# Estimates from a network trained on simulations for possibly hypothetical materials (not calculations)

| Compound | Functional | Remark | Static dielectric constant |
|---|---|---|---|
| a-B₀.₆₁Al₀.₃Ge₀.₀₅Ca₀.₀₄O₁.₅ | ML-DFT (r2SCAN) | a learned potential made the glass | 5.1 |